Neural-network predictions for real and hypothetical materials (not calculations):

Q: What does ML-r²SCAN give for Cu3Fe2Mn2 in R-3m?
A: The interband imaginary permittivity ε″ at 5 eV is 6.72.

Q: What does ML-r²SCAN give for tetragonal TiInFeGe in P4mm?
A: The interband imaginary permittivity ε″ at 5 eV is 11.3.

Task: estimate the ML-r²SCAN result for cubic MgTaNi4 in F-43m.
Answer: interband imaginary permittivity ε″ at 5 eV 7.71

Task: estimate the ML-r²SCAN result for orthorhombic Zn3Te4Pt6S2 in Immm.
Answer: interband imaginary permittivity ε″ at 5 eV 7.01

Q: What does ML-r²SCAN give for tetragonal LaY2Pd9 in P4/mmm?
A: The interband imaginary permittivity ε″ at 5 eV is 10.7.

Task: estimate the ML-r²SCAN result for cubic AlRuPtZn in F-43m.
Answer: interband imaginary permittivity ε″ at 5 eV 6.15

Task: estimate the ML-r²SCAN result for orthorhombic LiY6Mg5MnNi2 in Pmm2.
Answer: interband imaginary permittivity ε″ at 5 eV 4.21

Task: estimate the ML-r²SCAN result for tetragonal CrGa3FeCo4Si in P-4m2.
Answer: interband imaginary permittivity ε″ at 5 eV 9.6

Q: What does ML-r²SCAN give for Y3Pt3Ga8 in C2/m?
A: The interband imaginary permittivity ε″ at 5 eV is 8.6.

Task: estimate the ML-r²SCAN result for BaSrCo14 in P4/mmm.
Answer: interband imaginary permittivity ε″ at 5 eV 4.51

Q: What does ML-r²SCAN give for trigonal Mg9ScZn3B3Pt15 in P3?
A: The interband imaginary permittivity ε″ at 5 eV is 6.46.

Task: estimate the ML-r²SCAN result for monoclinic Ca6La10Y3Nb2In3Ni in Cm.
Answer: interband imaginary permittivity ε″ at 5 eV 4.25

Q: What does ML-r²SCAN give for rhombohedral Ti5Si2Te in R-3m?
A: The interband imaginary permittivity ε″ at 5 eV is 9.8.

Q: What does ML-r²SCAN give for tetragonal Be2Co2Pd3Rh9 in P4/mmm?
A: The interband imaginary permittivity ε″ at 5 eV is 5.17.

Task: estimate the ML-r²SCAN result for tetragonal La2Rh3In in P4/mmm.
Answer: interband imaginary permittivity ε″ at 5 eV 10.2

Q: What does ML-r²SCAN give for Sc3TiB2Se2 in P3m1?
A: The interband imaginary permittivity ε″ at 5 eV is 8.7.

Q: What does ML-r²SCAN+rVV10 give for tetragonal Y2SbAs2 in P4/mbm?
A: The interband imaginary permittivity ε″ at 5 eV is 9.2.

Q: What does ML-r²SCAN give for Zr2RhIn in P4/mmm?
A: The interband imaginary permittivity ε″ at 5 eV is 12.1.

Task: estimate the ML-r²SCAN result for RhAg8 in I4/mmm.
Answer: interband imaginary permittivity ε″ at 5 eV 3.95

Q: What does ML-r²SCAN give for monoclinic MgSi2Zn2P2 in C2/m?
A: The interband imaginary permittivity ε″ at 5 eV is 14.0.

Task: estimate the ML-r²SCAN result for rhombohedral BaY2BeFePt11 in R3.
Answer: interband imaginary permittivity ε″ at 5 eV 6.64

Q: What does ML-r²SCAN give for tetragonal Nd2CoRuSi2 in P-4m2?
A: The interband imaginary permittivity ε″ at 5 eV is 8.7.

Task: estimate the ML-r²SCAN result for rhombohedral AuZn2Sn4 in R-3m.
Answer: interband imaginary permittivity ε″ at 5 eV 3.12

Q: What does ML-r²SCAN give for orthorhombic Sr3Tb4Ge4 in Immm?
A: The interband imaginary permittivity ε″ at 5 eV is 6.54.